ML estimates for known or invented materials (not calculations).

ML-r2SCAN run on Mg2Zr2Ag intermetallic (I4/mmm), (001) surface plane finished: vacuum work function = 3.3 eV